This document contains no calculations or measurements, only machine-learned estimates of what each named method would give. Some random noise has been added.

Result for an interface between Y3Si5 and SiGe(001) containing the Ni interstitial (remark: an idealized interface), ML-estimated r2SCAN level, segregation energy (final minus initial energy as the dopant leaves the semiconductor interior for the best interface site): about -1.21 eV.
We consider a substitutional Zn atom at the interface that SiGe(110) forms with ErZn12 (remark: an idealized interface), for which the ML-estimated r2SCAN dopant segregation energy (positive if the dopant prefers the semiconductor interior to every interface site) is -1.16 eV.
Result for substitutional Sb at the buried interface of amorphous Zr0.7La0.3O1.85-covered Si(001) (remark: an idealized interface; a learned potential made the glass), ML-estimated r2SCAN level, interface segregation energy (lowest-energy interface site minus semiconductor bulk site): about -0.2 eV.
Applied to substitutional Si at the Y (hcp)/Ge(001) interface (remark: an idealized interface), ML-estimated r2SCAN gives the segregation energy (negative when the best interface site is more stable than a site inside the semiconductor) as -0.16 eV.
Applied to the W_i defect at the interface of TaS2 (relaxed from COD 9007815) on Si(001) (remark: an idealized interface), ML-estimated r2SCAN gives the segregation energy (minimum dopant energy over interface sites minus its energy within the semiconductor) as about -2.2 eV.
The predicted segregation energy for an interface between V3Ge and Si(111) containing Ge on a host lattice site (remark: an idealized interface), using ML-estimated r2SCAN, is -0.2 eV.
The interfacial segregation energy (energy at the preferred interface site, taking the semiconductor interior as zero) that ML-estimated r2SCAN assigns to one Ag atom in an interstitial position placed at the Lu (hcp)-on-Si(111) interface (remark: an idealized interface) is -2.87 eV.
